{"formula": "yttrium", "sg": "P6_3/mmc", "case": "dilute limit of Sr doping", "xc": "ML-r2SCAN meta-GGA", "heat of solution with respect to the pure elemental solute [eV]": 0.78}